Cu1 Mg1 O4 Si1 (P42/m) by ML-r2SCAN+U → mh 9.9 m₀
RuP4 (ruthenium tetraphosphide) (P21/c), (010)-oriented surface, from the bulk band edges by ML-r2SCAN → ionisation energy 5.39 eV
α-copper(I) tetrachloroaluminate, vacancy on the chlorine sublattice (VCl) by ML-HSE06 (remark: further charges may be stable) → transition level ε(+1/0) measured from the VBM 1.94 eV
amorphous Ge48As23Te29 by ML-r2SCAN+rVV10 (remark: a learned potential made the glass) → per-atom formation energy 0.10 eV per atom
K3InV2O8 (P4332) by ML-r2SCAN → formation energy -2.41 eV per atom
amorphous As70Se6S24 by an ML model of a learned potential → mass density (ρ) 3.91 g/cm3
Al1 Be1 N4 P1 Zn1 (Pna21), neutral vacancy on the nitrogen sublattice (VN), nitrogen chemical potential at its upper limit by ML-r2SCAN → E_form 4.69 eV
SrBa2PN (P4/mmm) by ML-HSE06 → estimated band-gap energy 0.48 eV
cubic GeTe (100)/AlAs (110), fit 2 by ML-r2SCAN+rVV10 (remark: this method failed a lab check) → ideal work of separation (W_sep) 0.60 J/m²
LaMn4NbZn5O13 (Cm), Zn on Mn's site by ML-HSE06 (remark: further charges may be stable) → transition level ε(0/-1) measured from the VBM 2.63 eV
Al1 Ge1 Ru6 (10-11) surface (R-3m) by ML-r2SCAN → work function 4.67 eV
monolayer ZrNCl on PdBi2 by ML-r2SCAN+rVV10 → unrelaxed W_sep 0.29 J/m²
amorphous Hf53La34Al13 oxide by ML-r2SCAN+rVV10 (remark: a learned potential made the glass) → per-atom formation energy -3.70 eV per atom
Ac1 F6 Rb3 (011) surface (P21/c) by ML-r2SCAN → surface energy per unit area 0.28 J/m²
Ga1 La3 Te6 (Cmc21) by ML-r2SCAN+rVV10, averaged at 300 K → average hole effective mass 0.67 m₀
Co2MnSi (110) deposited on RuSi (110) by ML-r2SCAN+rVV10 with HSE06 band edges (remark: this method failed a lab check) → Schottky barrier to the conduction band 0.42 eV